Ca₂Sn₉Sr [P4/mmm] was studied in ML-r²SCAN, where its E_coh (SOC) equals 3.15 eV/atom.

Within ML-r²SCAN, Au₅Ge₃Na₃O₉Si [C2/c] is found to have an E_coh (SOC) of 4.39 eV/atom.

Within ML-r²SCAN, In₃NbPd₁₂ [P4/mmm] is found to have an E_coh (SOC) of 4.42 eV/atom.

Au₁₅RhZn₄ [P4/mmm] was studied in ML-r²SCAN, where its E_coh (SOC) equals 3.35 eV/atom.

Within ML-r²SCAN, AgAu₂Mg₃ [P4/mmm] is found to have an E_coh (SOC) of 3.02 eV/atom.

Mg₂NbO₉Rb₃Te [Cm] was studied in ML-r²SCAN, where its E_coh (SOC) equals 4.66 eV/atom.

Zn3SbI3 [Pm] was studied in ML-r²SCAN+rVV10, where its E_coh (SOC) equals 2.06 eV/atom.

ClZr₇ [Fm-3m] was studied in ML-r²SCAN, where its E_coh (SOC) equals 5.38 eV/atom.